To the reader: each result here is what a machine-learned model estimates the named functional would give, not a calculation or measurement. Some random noise has been added.

Q: What is the surrogate HSE06 complex binding energy (sum of the two neutral formation energies minus that of the neutral pair) for a defect pair in SiGe, ordered as zinc blende (the real alloy is random) with Cr substituting for Ge next to a single Sn atom replacing Si? A: 0.2 eV.
When the 1NN complex of Sc at an interstitial site with the Cd_Si substitutional defect in Si (Fd-3m) is treated with surrogate HSE06, the association energy (energy released on pairing, with all species neutral) is 2.36 eV.
Modelling an extra Mn atom between lattice sites in the interfacial region of Pd/Si(001) (remark: an idealized interface) with surrogate r2SCAN, one finds that the segregation energy (energy change on moving the dopant from inside the semiconductor to its most stable interface site) is -1.8 eV.
Result for the NiAl(110)/B-ended aluminium diboride-type ZrB2(0001) stack with 11.5 atoms of F per square nanometre between the layers (remark: this method has passed no lab check, and failed one on pairs that react), surrogate r2SCAN+rVV10 level, relaxed separation energy per unit area: about 1.6 J/m².
Next is the nearest-neighbour configuration of interstitial Fe and the Au_i defect in HfO2 (P21/c), where surrogate HSE06 puts the neutral-state binding energy at 2.8 eV.
